These calculated values have been blurred a little, so none is exact

Task: estimate the approximate HSE06 result for Mg on Si's site next to interstitial F in low quartz (SiO2) (remark: Mg_Si–F_i(+2) can rearrange into a lower defect; the host may rearrange around Mg_Si–F_i(+2); Mg_Si–F_i can rearrange into a lower defect; the host may rearrange around Mg_Si(+1); a lower state of Mg_Si(+1) may be missing; F_i(+1) can rearrange into a lower defect; F_i can rearrange into a lower defect).
Answer: binding energy (positive if they attract) (Mg_Si(+1) + F_i(+1) → Mg_Si–F_i(+2)) 1.07 eV

Q: What does approximate HSE06 give for a complex of a lutetium atom occupying a hafnium site and an extra, interstitial copper atom in baddeleyite-type HfO2?
A: The energy released by the reaction Lu_Hf(-1) + Cu_i(+3) → Lu_Hf–Cu_i(+2) is 0.32 eV.